# Learned estimates of DFT results for known or invented materials (not calculations)

We ran ML-HSE06 + SOC on the interface of MgSeTe (Te fraction 0.75) with Hg0.3125Cd0.6875S0.5Te0.5, strained to CdTe (001) (remark: this method failed a lab check) and found that its valence-band offset (MgSe0.25Te0.75 minus Hg0.3125Cd0.6875S0.5Te0.5) is -0.5 eV. We ran ML-HSE06 hybrid DFT on a S antisite on the vanadium site (S_{V}) in CsAg2VS4 (Ama2, no. 40) (remark: further charges may be stable) and found that its transition level ε(1+/0) measured from the VBM is 0.5 eV. We ran ML-r2SCAN meta-GGA on CrNbPo3 (P21/m, no. 11) and found that its B0 is 34 GPa. We ran ML-r2SCAN meta-GGA on Cr2CAs (P-62m, no. 189) and found that its estimated band gap is 0.0 eV. When a Cmcm Gd3NbO7(010)/P63/mmc CuScO2(10-10) stack is calculated with ML-r²SCAN+rVV10 with HSE06 band edges (remark: 4f levels left out), the valence-band offset (Gd3NbO7 minus CuScO2) is -0.8 eV. We ran ML-r2SCAN meta-GGA on Ca2Sn8Pd7 (P6/mmm, no. 191) and found that its ρ(300 K) is 31 μΩ-cm. When one gallium and one ruthenium atom with their lattice sites swapped in Ru3Ga (Pm-3n, no. 223) (charge: 0) is calculated with ML-r2SCAN meta-GGA, the swap energy ΔE_swap for two nearby atoms is 0.6 eV. We ran ML-r2SCAN meta-GGA on a neutral Al vacancy (V_{Al}) in Co2AlC (P63/mmc, no. 194) (Al-rich) and found that its formation enthalpy is 2.4 eV. We ran ML-r²SCAN+rVV10 on bilayer ZnBr2 (remark: this method failed a lab check) and found that its work of adhesion (Wad) is 0.19 J/m². When KCuHfTeSe2 (Cmcm, no. 63) is calculated with ML-HSE06 hybrid DFT, the estimated band gap is 0.5 eV. We ran ML-r²SCAN+rVV10 on Mg2TeSe (Cm, no. 8) (at 300 K) and found that its isotopically pure lattice thermal conductivity is 10 W m⁻¹ K⁻¹. We ran ML-r²SCAN+rVV10 on the (10-1) surface of PdSeO3 (P21/m) and found that its E_vac − E_VBM is 5.5 eV. We ran ML-r2SCAN meta-GGA on amorphous HfO2 with a crystalline Hf3TiC4 overlayer, with 7 interfacial O atoms per nm² (remark: a learned potential made the glass) and found that its unrelaxed interfacial separation energy per unit area is 2.8 J/m². We ran ML-r2SCAN meta-GGA on the (130) surface plane of Lu5Ti3Nb2V4N16 (Cmcm, no. 63) and found that its surface energy γ is 1.7 J/m². When glassy 71TiO2·29PbO is calculated with ML-r²SCAN+rVV10 (remark: a learned potential made the glass), the mass density is 5.5 g/cm^3. When the (010) surface plane of Nd2Zn3Al9 (Cmcm, no. 63) is calculated with ML-DFT (PBEsol), the surface energy γ is 1.1 J/m². When AgY3F10 (Fm-3m) is calculated with ML-r2SCAN meta-GGA, the r2SCAN electronic dielectric constant is 2.4. When SrCa2Au4 (Immm, no. 71) is calculated with ML-r2SCAN meta-GGA, the G-modulus is 21 GPa. When the interface of Mg0.125Cd0.125Zn0.75O with AlGaN (Al fraction 0.125), strained to ZnO (0001) is calculated with ML-HSE06 + SOC (remark: this method failed a lab check), the conduction-band offset (Al0.125Ga0.875N minus Mg0.125Cd0.125Zn0.75O) is 0.6 eV. When the interface of InGaAs (In fraction 0.5625) with AlGaAs (Al fraction 0.5), strained to In0.75Al0.25P0.9375Sb0.0625 (110) is calculated with ML-HSE06 + SOC (remark: this method failed a lab check), the conduction-band offset (Al0.5Ga0.5As minus In0.5625Ga0.4375As) is 0.6 eV. When Mg4ZnSe5 (P21212, no. 18) is calculated with ML-r²SCAN and r²SCAN+rVV10, the high-frequency dielectric constant ε∞ is 4.6. We ran ML-r2SCAN meta-GGA on Sr2In3Si (R-3m, no. 166) and found that its estimated band gap is 0.0 eV. We ran ML-r²SCAN with HSE06's shift on amorphous Sb87Zr13 oxide (remark: a learned potential made the glass; this method failed a lab check) and found that its estimated band gap energy by the Tauc method is 3.2 eV. We ran ML-DFT (PBEsol) on LiSrPd2Sb2 (P-3m1) and found that its ρ(300 K) is 26 μΩ-cm. We ran ML-r2SCAN meta-GGA on Ac2Mn7NbNi12As12 (Pmm2, no. 25) and found that its ΔHf is -0.6 eV/atom. We ran ML-r²SCAN+rVV10 on the (100) surface plane of Ba6Hf6Au2SN2 (P21/c, no. 14) and found that its surface energy γ is 0.4 J/m². When Sr4CrAs4 (P42/nmc) is calculated with ML-r2SCAN meta-GGA, the estimated band gap is 0.0 eV. We ran ML-HSE06 + SOC on the interface of SiGe (Ge fraction 0.96875) with GaAs, strained to GaAs (001) (remark: this method failed a lab check) and found that its valence-band offset (Si0.03125Ge0.96875 minus GaAs) is 0.6 eV. We ran ML-r2SCAN meta-GGA on Bi2TeW9Se15 (Pca21, no. 29) and found that its r2SCAN electronic dielectric constant is 14. When glassy 66.7Ta2O5·20MgO·13.3HfO2 is calculated with ML-r²SCAN+rVV10 (remark: a learned potential made the glass), the mass density is 7.5 g/cm^3. We ran ML-r2SCAN meta-GGA on K3PdGe4 (Pmmn, no. 59) (remark: without LO-TO splitting) and found that its highest phonon wavenumber at q = 0 (without LO–TO splitting) is 265 cm-1. We ran ML-r2SCAN meta-GGA on Hf4Zr3Co (C2, no. 5) and found that its ΔHf is 0.0 eV/atom.